A fitted model's guesses for materials that may not exist (not calculations)

- Ca3La2Ru2 (space group C2/m): ML-DFT-r2SCAN ΔHf -0.1 eV atom⁻¹
- Fe2Rh6B (space group Fm-3m), (111) surface: ML-DFT-r2SCAN E_surf 2.1 J m-2